Al₀.₇₅Ga₀.₂₅As₀.₅₆₂₅P₀.₄₃₇₅/GaP₀.₄₃₇₅As₀.₅₆₂₅ heterojunction grown on AlAs₀.₇₅P₀.₂₅(001) by ML-HSE06 + spin-orbit coupling (remark: this method failed a lab check) -> valence band lineup (Al₀.₇₅Ga₀.₂₅As₀.₅₆₂₅P₀.₄₃₇₅ measured from GaAs₀.₅₆₂₅P₀.₄₃₇₅) -0.5 eV
InAlAs₂–B₀.₉Y₀.₁O₁.₅ interface by ML-r²SCAN with hybrid band edges (remark: a learned potential made the glass; this method failed a lab check) -> CBO (barrier for electrons) 3.5 eV
amorphous Si59Ge12Se18Ga11 by ML-r²SCAN+rVV10 (remark: a learned potential made the glass) -> density 3.8 g/cm³
Sn₀.₄₇Zn₀.₄Al₀.₁₃O₁.₅₃₅ glass by ML-DFT (r2SCAN) (remark: a learned potential made the glass) -> static dielectric constant 14
K2La14MgV2O39 in P42/mnm, at 300 K by ML-DFT (r2SCAN) -> phonon thermal conductivity of the isotopically pure crystal 1.9 W/(m K)
Al₀.₄Ta₀.₃₆B₀.₂₄O₁.₈₆ glass by ML-r²SCAN+rVV10 (remark: a learned potential made the glass) -> formation energy per atom -3.0 eV/atom
AlSiOxNy glass (Al:Si = 62:38, O:N = 92:8) by an ML model of a learned potential -> density 2.7 g/cm³
NaGa5S8 in P-4 by ML-r²SCAN+rVV10 -> estimated band gap 2.5 eV
GaN–Nd₀.₇Dy₀.₃O₁.₅ interface by ML-r²SCAN with hybrid band edges (remark: a learned potential made the glass; this method failed a lab check; 4f levels left out) -> CBO (barrier for electrons) 1.3 eV
Sr2SnSe4 in Cmmm, (041) surface by ML-r²SCAN+rVV10 -> ionization potential 5.1 eV
Y₂Pd₂Se₅ in Pna2₁ by ML-DFT (r2SCAN) -> G 24 GPa
Nb₈InGaC₆ in Cccm, neutral C vacancy (V_C), carbon chemical potential at its upper limit by ML-DFT (r2SCAN) -> defect formation energy 0.9 eV
Mg₉Si₅(112̄3) slab in P6₃/m by ML-DFT (r2SCAN) -> specific surface energy 0.9 J/m2
LaMn₆CoSi₅ in F4̄3m by ML-DFT (r2SCAN) -> K0 101 GPa
LiCoCdSiSe₄ in I4̄, Si vacancy (V_Si), defect formation energy minimized over growth conditions by ML-r²SCAN with HSE06 band edges (remark: further charges may be stable) -> ΔHf (EF = E_VBM + Eg/2) 2.4 eV
Ca3N2 in Ia-3, Ca migration by the interstitial mechanism, charge: 2, path: the easiest by ML-r²SCAN on a learned potential's paths -> migration barrier 0.8 eV